| Compound | Theory | Remark | Estimated band gap energy by the Tauc method [eV] |
|---|---|---|---|
| amorphous Al54Ba26Hf14La6 oxynitride with 22% N | ML-r²SCAN with HSE06's shift | a learned potential made the glass; this method failed a lab check | 4.1 |
| amorphous SiMgYO<sub>x</sub>N<sub>y</sub> (Si:Mg:Y = 58:37:5, O:N = 70:30) | ML-r²SCAN with HSE06's shift | a learned potential made the glass; this method failed a lab check | 5.2 |
| amorphous La76Fe22Ti2 oxide | ML-r²SCAN with HSE06's shift | a learned potential made the glass; this method failed a lab check | 4.4 |
| amorphous Hf74La26 oxynitride with 90% N | ML-r²SCAN with HSE06's shift | a learned potential made the glass; this method failed a lab check | 2.8 |